Surrogate-model predictions for real and hypothetical materials:

At the ML-HSE06 level, TaSbO₅ [P2₁/m, #11] shows a predicted band gap of 4.19 eV. According to ML-HSE06, Si₃₂H₂₂F₂N₆NiS₄ [P1̄, #2] has a predicted band gap of 1.90 eV. At the ML-HSE06 level, the cesium mercury sulfide CsHgS [Cmmm, #65] shows a predicted band gap of 2.33 eV. At the ML-HSE06 level, Ce₃AsN₃ [P3̄1m, #162] shows a predicted band gap of 1.15 eV.